tetragonal Cs2CuBaF6 (No. 139) by ML-r2SCAN => hole mass (in the ab plane) 14.3 m_e
HfZrGa4O10 (Cmcm) by ML-r2SCAN => vibrational free energy (50 K) 68.8 meV/atom
Sr2Ag5Al3 (Ibam) by ML-r2SCAN => universal anisotropy index 0.74
Ba2Hg(BO3)2 (Pnnm), at 300 K by ML-r2SCAN => lattice thermal diffusivity 0.87 mm²/s